## Mg6Ta2In3RuO18 in C222
ML-DFT (r2SCAN) results
formation energy per atom: -2.50 eV/atom

## ZnPdSeO6 in P-31c
ML-r2SCAN+rVV10 results
formation energy per atom: -0.86 eV/atom

## La3Y5Cl18F6 in C2/m
ML-DFT (r2SCAN) results
formation energy per atom: -3.17 eV/atom

## Cd2AsSb in P2_1/c
ML-hybrid DFT (HSE06) results
formation energy per atom: -0.11 eV/atom

## Rb2SiO3 in C2/c
ML-DFT (r2SCAN) results
formation energy per atom: -2.52 eV/atom

## Er2Al3Si2Pt2Rh3 in P312
ML-DFT (r2SCAN) results
formation energy per atom: -1.10 eV/atom

## AlGa4Co8SnPd8 in Amm2
ML-DFT (r2SCAN) results
formation energy per atom: -0.28 eV/atom

## NbO(PO4) in R32
ML-DFT (r2SCAN) results
formation energy per atom: -2.66 eV/atom

## K2ZrSi5Hg8O17 in P6_3/m
ML-r2SCAN+rVV10 results
formation energy per atom: -2.03 eV/atom

## UGe3Sb4 in R-3m
ML-r2SCAN+rVV10 results
formation energy per atom: -0.06 eV/atom

## Ru3GaAs2 in Pnma
ML-r2SCAN+rVV10 results
formation energy per atom: -0.27 eV/atom

## Hf4Nb4As in I4/mmm
ML-DFT (r2SCAN) results
formation energy per atom: -0.21 eV/atom

## VNi3 in P6_3/mmc
ML-DFT (r2SCAN) results
formation energy per atom: -0.20 eV/atom

## BaYCl2 in P4/mmm
ML-r2SCAN+rVV10 results
formation energy per atom: -2.02 eV/atom

## C10H12N2O11S2U in P-1
ML-r2SCAN+rVV10 results
formation energy per atom: -0.81 eV/atom

## Na2MgO2 in C2/c
ML-DFT (r2SCAN) results
formation energy per atom: -1.96 eV/atom